{"compound": "tetragonal Sc3Ge2", "space_group": "P4/mbm", "method": "ML-r²SCAN", "color coordinate L*": 74}
{"compound": "rhombohedral GaRhF6", "space_group": "R-3", "method": "ML-r²SCAN", "ω_LO,max [cm⁻¹]": 655}
{"compound": "orthorhombic MgCdSe2", "space_group": "Pna21", "method": "ML-r²SCAN+rVV10", "universal anisotropy factor A_U": 0.16}
{"compound": "bixbyite-structured Y2O3(110)–AgMg(110) interface", "method": "ML-r²SCAN+rVV10", "remark": "this method failed a lab check", "work of adhesion (lesser of the work of separation and twice the metal surface energy) [J m⁻²]": 1.1}